Crystal, Functional, φBn [eV]
W(110) on Ti-ended PbTiO3(100) (tetragonal perovskite structure), ML-r2SCAN+rVV10 with HSE06 band edges, 0.4
TiN(001)/CaO(001) interface, ML-r2SCAN+rVV10 with HSE06 band edges, 1.9
Cu3Au(111)/NaTaO3(010) interface, ML-r2SCAN+rVV10 with HSE06 band edges, 0.7
Cu(001)/LiF(001) interface, ML-r2SCAN+rVV10 with HSE06 band edges, 6.2
Cu(111) on Zr-ended SrZrO3(010) (orthorhombic perovskite structure), ML-r2SCAN+rVV10 with HSE06 band edges, 2.1
Sn(100)/CaSnO3(001) interface, ML-r2SCAN+rVV10 with HSE06 band edges, 0.7
Ni(111)/Mg-ended KMgF3(001) interface, ML-r2SCAN+rVV10 with HSE06 band edges, 4.7
Ta(110)/CaCO3(10−14) interface, ML-r2SCAN+rVV10 with HSE06 band edges, 2.8
CoAl(110)/Y2Si2O7(110) interface, ML-r2SCAN+rVV10 with HSE06 band edges, 2.4
Cr(110)/MgCO3(10−14) interface, ML-r2SCAN+rVV10 with HSE06 band edges, 2.3
In(101)/BaO(001) interface, ML-r2SCAN+rVV10 with HSE06 band edges, 0.9
Au(001) on MgGa2O4(001) (spinel structure), ML-r2SCAN+rVV10 with HSE06 band edges, 2.0